Machine-learning estimates, not calculations

{"compound": "Cmcm YGe3(001) on I41/a SrAu2O4(100)", "method": "ML-predicted r2SCAN+rVV10", "remark": "this method failed a lab check: work of separation", "work of separation [J/m²]": 3.33}
{"compound": "film of rhombohedral CaSnO3(0001) on cubic SrF2(111)", "method": "ML-predicted r2SCAN+rVV10", "work of separation [J/m²]": 0.48}
{"compound": "CuZn(110)/wolframite-structured InTaO4(−111)", "method": "ML-predicted r2SCAN+rVV10", "remark": "this method failed a lab check: a work of adhesion's change between two substrates", "work of separation [J/m²]": 1.06}
{"compound": "P63/mmc Os(0001) on P63/mmc MoSe2(0001)", "method": "ML-predicted r2SCAN+rVV10", "remark": "this method failed a lab check: work of separation", "work of separation [J/m²]": 1.22}
{"compound": "film of cubic PbTiO3(110) on cubic AlP(110)", "method": "ML-predicted r2SCAN+rVV10", "work of separation [J/m²]": 2.07}
{"compound": "film of hexagonal Pd2Si(10-10) on TiSi2(001) (Cmcm)", "method": "ML-predicted r2SCAN+rVV10", "work of separation [J/m²]": 3.09}
{"compound": "Pm-3m YbIn(111) on Pm-3m TiRu(100)", "method": "ML-predicted r2SCAN+rVV10", "work of separation [J/m²]": 3.45}
{"compound": "R-3c FeBO3(10-11) on I4/mmm Na2HgO2(001)", "method": "ML-predicted r2SCAN+rVV10", "work of separation [J/m²]": 0.88}
{"compound": "film of hexagonal Pd2Ge(10-10) on cubic TiRe(100)", "method": "ML-predicted r2SCAN+rVV10", "work of separation [J/m²]": 4.29}
{"compound": "film of orthorhombic ThSe2(100) on cubic RbCaF3(110)", "method": "ML-predicted r2SCAN+rVV10", "work of separation [J/m²]": 0.93}
{"compound": "film of cubic NdPt2(110) on orthorhombic LaCrO3(001)", "method": "ML-predicted r2SCAN+rVV10", "remark": "this method failed a lab check: work of separation", "work of separation [J/m²]": 2.37}
{"compound": "Pm-3m PrHg(111) on P-3m1 PtTe2(0001)", "method": "ML-predicted r2SCAN+rVV10", "work of separation [J/m²]": 1.71}